Estimated by a model fitted to DFT

We ran surrogate DFT-HSE06 on a complex of a vanadium interstitial and a hydrogen interstitial in bixbyite indium oxide and found that its binding energy (positive if they attract) (H_i(+1) + vanadium_i(+1) + 2 e⁻ → H_i–vanadium_i(0)) is 0.01 eV.

When the Mg_Si-Li_Si associate in alpha-quartz silica is calculated with ML-DFT-HSE06, the binding energy (positive if they attract) (Li_Si(-1) + Mg_Si(-1) → Li_Si–Mg_Si(-2)) is 1.75 eV.

When interstitial H next to interstitial Mn in diamond-cubic Ge (Fd-3m) is calculated with ML-DFT-HSE06, the binding energy (positive if they attract) (H_i(+1) + Mn_i(0) → H_i–Mn_i(+1)) is 1.6 eV.

When As on In's site next to a vacancy of In in zinc-blende InP (F-43m) is calculated with estimated DFT-HSE06, the binding energy (positive if they attract) (between neutral defects) is 1.66 eV.

When Ga on Si's site next to Pd on Si's site in diamond cubic Si (Fd-3m) is calculated with ML-estimated DFT-HSE06, the binding energy (positive if they attract) (Fermi level at the conduction band's bottom) is 0.08 eV.

When Sn on Zr's site next to interstitial Cr in monoclinic ZrO2 (P21/c) is calculated with ML-predicted DFT-HSE06, the binding energy (positive if they attract) (Sn_Zr(0) + Cr_i(+1) → Sn_Zr–Cr_i(+1)) is 0.3 eV.

When the Ti_Hf-Re_Hf associate in ferroelectric orthorhombic hafnium oxide is calculated with estimated DFT-HSE06, the binding energy (positive if they attract) (between neutral defects) is 0.46 eV.

We ran ML-estimated DFT-HSE06 on a vacancy of Si next to interstitial Mn in beta-Si3N4 (P63/m) and found that its binding energy (positive if they attract) (v_Si(-3) + Mn_i(+1) → v_Si–Mn_i(-2)) is 5.26 eV.

We ran estimated DFT-HSE06 on As on Ga's site next to O on N's site in wurtzite GaN (P63mc) and found that its binding energy (positive if they attract) (As_Ga(0) + O_N(+1) → As_Ga–O_N(+1)) is 0.88 eV.

When Cl on O's site next to interstitial Zn in wurtzite ZnO (P63mc) is calculated with ML-estimated DFT-HSE06, the binding energy (positive if they attract) (between neutral defects) is -0.62 eV.

We ran estimated DFT-HSE06 on the Na_i-Se_As associate in cubic gallium arsenide and found that its binding energy (positive if they attract) (Se_As(+1) + Na_i(+1) + 2 e⁻ → Se_As–Na_i(0)) is -0.06 eV.

When the Cl_O-Al_Ti associate in tetragonal strontium titanate is calculated with ML-estimated DFT-HSE06, the binding energy (positive if they attract) (Fermi level at mid-gap) is 0.27 eV.

When As on N's site next to a vacancy of N in wurtzite AlN (P63mc) is calculated with surrogate DFT-HSE06, the binding energy (positive if they attract) (As_N(0) + v_N(-1) → As_N–v_N(-1)) is 1.26 eV.

When the O_i-Pt_C associate in diamond (carbon) is calculated with surrogate DFT-HSE06, the binding energy (positive if they attract) (Pt_C(0) + O_i(0) → Pt_C–O_i(0)) is 2.52 eV.

We ran surrogate DFT-HSE06 on the W_Al-Be_Al associate in B3 aluminum arsenide and found that its binding energy (positive if they attract) (Be_Al(-1) + W_Al(+2) → Be_Al–W_Al(+1)) is 0.67 eV.

We ran ML-DFT-HSE06 on the Sb_Al-Ge_Al associate in α-alumina and found that its binding energy (positive if they attract) (Ge_Al(+1) + Sb_Al(0) → Ge_Al–Sb_Al(+1)) is 0.25 eV.